Estimates for ideal, clean interfaces

| Crystal | Theory | Remark | Work of interfacial separation [J m⁻²] |
|---|---|---|---|
| Fm-3m Ir2P(110) on Im-3m Fe(110) | estimated r²SCAN+rVV10 | - | 4.82 |
| I4/mmm Cs2HgO2(001) on I-4m2 KGa3(112) | estimated r²SCAN+rVV10 | - | 0.41 |
| monoclinic InTaO₄(110)/zircon-type HfSiO₄(101) junction | estimated r²SCAN+rVV10 | - | 1.37 |
| cubic HoTl(110)/cubic BaO(100) junction | estimated r²SCAN+rVV10 | this method failed a lab check: work of separation | 1.01 |
| orthorhombic Ta₃I₇(001)/orthorhombic Si₂CN₄(100) junction | estimated r²SCAN+rVV10 | - | 0.3 |
| Fm-3m Co2FeSi(111) on R-3c TeO3(10-11) | estimated r²SCAN+rVV10 | this method failed a lab check: work of separation | 4.82 |
| B₂₇-TiB(001)/trigonal SrMg₂N₂(0001) junction | estimated r²SCAN+rVV10 | this method failed a lab check: work of separation | 2.28 |
| D03 LaMg₃(110)/monoclinic SrAl₄O₇(001) junction | estimated r²SCAN+rVV10 | this method failed a lab check: work of separation | 1.62 |